Surrogate-model predictions for known or invented materials.

ML-r²SCAN+U predicts that Ni3(AsO4)2 (space group P21/c) has an electron effective mass m* of 0.42 m_0.
ML-r2SCAN predicts that Rb₂ThCl₆ (rubidium thorium chloride) (space group #189) has an electron effective mass m* of 18.7 m_0.